Properties predicted by machine learning for real and hypothetical materials (not first-principles results).

Q: What does ML-HSE06+SOC give for Al0.375Ga0.625As/In0.3125Al0.6875As on InP(001) (remark: this method failed a lab check)?
A: The conduction band offset of the second layer with respect to the first layer is 0.2 eV.

Task: estimate the ML-HSE06+SOC result for the In0.0625Al0.5Ga0.4375As/In0.125Al0.875As0.6875Sb0.3125 heterojunction grown on InP(001) (remark: this method failed a lab check).
Answer: conduction band offset of the second layer with respect to the first layer 0.2 eV

Q: What does ML-HSE06+SOC give for the In0.3125Ga0.6875As0.1875Sb0.8125/In0.25Al0.75As0.1875Sb0.8125 heterojunction grown on InP(001) (remark: this method failed a lab check)?
A: The conduction band offset of the second layer with respect to the first layer is 0.3 eV.

Q: What does ML-HSE06+SOC give for the InGaSb (In fraction 0.5625)/GaAs heterojunction grown on GaAs(001) (remark: this method failed a lab check)?
A: The conduction band offset of the second layer with respect to the first layer is 0.2 eV.

Q: What does ML-HSE06+SOC give for the GaN/In0.3125Al0.625Ga0.0625N heterojunction grown on Al0.1875Ga0.8125N(10−10) (remark: this method failed a lab check)?
A: The conduction band offset of the second layer with respect to the first layer is -0.3 eV.

Task: estimate the ML-HSE06+SOC result for the HgMgTe (Hg fraction 0.0625)/InAlSb (In fraction 0.8125) heterojunction grown on In0.8125Ga0.1875Sb(001) (remark: this method failed a lab check).
Answer: conduction band offset of the second layer with respect to the first layer -1.0 eV

Task: estimate the ML-HSE06+SOC result for the ZnSeTe (Te fraction 0.3125)/ZnCdS (Zn fraction 0.375) heterojunction grown on GaAs(001) (remark: this method failed a lab check).
Answer: conduction band offset of the second layer with respect to the first layer -0.6 eV

Q: What does ML-HSE06+SOC give for the GaN/MgZnO (Mg fraction 0.375) heterojunction grown on ZnO(0001) (remark: this method failed a lab check)?
A: The conduction band offset of the second layer with respect to the first layer is 0.2 eV.